Estimates, from a fitted model

ML-estimated thermal conductivity κ [W m⁻¹ K⁻¹]
Ca<sub>2.97</sub>Fe<sub>0.03</sub>Al<sub>2</sub>Si<sub>3</sub>O<sub>12</sub>H<sub>0.28</sub> is 6.0
Ni2HfTeSe6 is 1.38
MnBa<sub>4</sub>As<sub>4</sub> is 0.93
ErSr<sub>4</sub>B<sub>3</sub>O<sub>10</sub> is 1.56
CsTl<sub>5</sub>Te<sub>3</sub> is 0.355
NaK<sub>5</sub>Te<sub>3</sub> is 1.36
SrSiOS<sub>2</sub> is 1.67
MoP6O11 is 3.76
Al<sub>0.7</sub>Y<sub>0.3</sub>N is 6.6
RuAgGa is 12.3
SrLi9La2BiSe10 is 0.87
Ca1.004Sr0.0982Mg0.8838Fe0.011Mn0.003C2O6 is 4.84
Ce<sub>3</sub>P<sub>4</sub> is 2.07
SrFBaPS<sub>3</sub> is 0.94
Pb<sub>2</sub>KBr<sub>5</sub> is 0.394
IrHfBr (space group F-43m) is 3.49
CrTbO<sub>4</sub>Cl is 3.22
Ag<sub>0.35</sub>Bi<sub>0.55</sub>Cl<sub>1.94</sub>Br<sub>0.06</sub> is 0.329
Ga<sub>5</sub>Gd<sub>3</sub>S<sub>12</sub> is 1.46
MnAsIr is 4.95
Bi<sub>3</sub>Fe is 4.86
Fe<sub>1.93</sub>Mg<sub>0.07</sub>GeO<sub>4</sub> is 4.04
Nb<sub>4</sub>Te<sub>4</sub>Se is 1.43
BaMg2As2 is 4.95